ML-r2SCAN+rVV10 gives P63/mmc Ta2AlC(0001) on Pnma CaZrO3(100) (remark: this method failed a lab check) an ideal work of separation of 2.28 J m-2.